In16Fe32Cu3Ni9N20 [P1] / ML-r2SCAN meta-GGA / bulk/shear modulus ratio 2.31
LaCuMg2 [P4/mmm] / ML-r2SCAN meta-GGA / bulk/shear modulus ratio 2.18